Within ML-r²SCAN+U and HSE06, Y3WO7 (C2221) is found to have a highest thickness-shear piezoelectric coupling K² of 0.0 %.
RbMg(CO3)F (P-62m) was studied in ML-r2SCAN, where its highest thickness-shear piezoelectric coupling K² equals 0.1 %.
CeZr3O8 (P1) was studied in ML-r2SCAN, where its highest thickness-shear piezoelectric coupling K² equals 7.8 %.
Sr3Sc4O9 (R3) was studied in ML-r2SCAN, where its highest thickness-shear piezoelectric coupling K² equals 3.0 %.